Machine-learning estimates, not calculations

Task: estimate the ML-estimated HSE06 result for a chlorine interstitial paired with a chromium atom at an interstitial site in wurtzite AlN in P63mc.
Answer: association energy for Cl_i(0) + Cr_i(+1) → Cl_i–Cr_i(+1) 1.09 eV

Q: What does estimated HSE06 give for an interstitial C atom adjacent to Ca substituting for Si in α-quartz SiO2?
A: The binding energy (positive if they attract) (Ca_Si(0) + C_i(+1) → Ca_Si–C_i(+1)) is 4.33 eV.

Task: estimate the ML-HSE06 result for a single O interstitial in the first coordination shell of an extra C atom between lattice sites in diamond.
Answer: binding energy of the -1 complex 3.78 eV

Task: estimate the surrogate r2SCAN result for the Sb_Ta-V_Ta pair in bcc Ta.
Answer: migration barrier 1.02 eV

Q: What does surrogate HSE06 give for Ge on B's site next to interstitial Cu in BN in F-43m?
A: The binding energy of the pair in charge state +3 is -1.46 eV.

Q: What does ML-predicted r2SCAN give for interstitially diffusing Zn in the 0 charge state in SiC in F-43m (3C)?
A: The kinetic barrier to long-range diffusion is 1.52 eV.

Task: estimate the surrogate HSE06 result for a missing N atom paired with a Li interstitial in wurtzite GaN (remark: shallow levels aren't counted).
Answer: +1/0 ionization level above the VBM 2.41 eV

Q: What does ML-estimated HSE06 give for Ni on interstitial sites in charge state +1 in SiGe in F-43m (ordered zinc-blende)?
A: The migration enthalpy is 0.3 eV.

Q: What does ML-predicted HSE06 give for a single Re atom replacing Ti adjacent to Mg on the Ti sublattice in anatase TiO2 (remark: shallow levels aren't counted)?
A: The transition level above valence band (0/-1) is 3.3 eV.

Task: estimate the ML-predicted HSE06 result for the Mo-on-Ga substitution and substitutional Li on the Ga site on neighbouring sites in zinc-blende GaAs.
Answer: energy gain upon Li_Ga(-1) + Mo_Ga(+2) → Li_Ga–Mo_Ga(+1) 0.87 eV

Task: estimate the surrogate HSE06 result for a nearest-neighbor pair of a La atom occupying a Hf site and substitutional As on the O sublattice in Hf0.5Zr0.5O2 in hafnia's polar orthorhombic form, with Hf and Zr in alternate (001) planes (remark: shallow levels aren't counted).
Answer: transition level above valence band (+4/+2) 1.92 eV

Task: estimate the ML-predicted HSE06 result for interstitial O beside a vacant Mo site in bulk 2H-MoS2 (remark: shallow levels aren't counted).
Answer: transition level below conduction band (0/-1) 1.04 eV

Task: estimate the ML-HSE06 result for the Cu_Hf-Fe_Hf pair in m-HfO2 (remark: shallow levels aren't counted).
Answer: thermodynamic +2/+1 level above the valence band 0.24 eV

Q: What does estimated HSE06 give for Zr on Y's site next to interstitial Mn in cubic Y2O3 in Ia-3 (remark: shallow levels aren't counted)?
A: The +2/+1 level relative to the VBM is 3.35 eV.

Task: estimate the estimated HSE06 result for Pd on the Si site paired with a Li interstitial in diamond cubic Si in Fd-3m (remark: shallow levels aren't counted).
Answer: transition level above valence band (+1/0) 0.49 eV

Task: estimate the surrogate HSE06 result for a complex of substitutional Y on the La site and the Na_La substitutional defect at nearest-neighbour separation in hexagonal La2O3 in P-3m1.
Answer: binding energy of the neutral pair 0.35 eV

Q: What does ML-predicted HSE06 give for substitutional Hf on the Zr site in the first coordination shell of one Fe atom in place of a host Zr atom in monoclinic ZrO2?
A: The association energy for Fe_Zr(0) + Hf_Zr(0) → Fe_Zr–Hf_Zr(0) is 0.03 eV.

Task: estimate the ML-estimated HSE06 result for interstitial F and the Cu_i defect side by side in beta-Ga2O3.
Answer: binding energy (positive if they attract) (Cu_i(+2) + F_i(-1) → Cu_i–F_i(+1)) 1.14 eV

Q: What does surrogate r2SCAN give for diffusing Be interstitials, q = 0 in CaF2 in Fm-3m (fluorite-type)?
A: The migration barrier is 0.85 eV.

Task: estimate the ML-r2SCAN result for interstitial Mo carrying total charge +3 in rutile GeO2.
Answer: activation energy for migration 2.18 eV

Q: What does ML-estimated HSE06 give for the first-neighbour pair formed by substitutional Al on the W site and substitutional Be on the W site in bulk 2H-WS2?
A: The binding energy associated with Al_W(-1) + Be_W(0) → Al_W–Be_W(-1) is 0.69 eV.

Q: What does surrogate HSE06 give for a nearest-neighbor pair of a Mn_i interstitial and a H interstitial in InGaZnO4 in P2/m (an ordered alloy)?
A: The pair binding energy at total charge +4 is -0.78 eV.

Task: estimate the ML-estimated HSE06 result for interstitial Co carrying total charge 0 in zinc-blende ZnSe.
Answer: migration enthalpy 0.27 eV

Task: estimate the ML-estimated HSE06 result for a complex of boron on the silicon site and a scandium atom occupying a silicon site in beta-Si3N4 (remark: shallow levels aren't counted).
Answer: ε(0/-1) above the valence band maximum 0.95 eV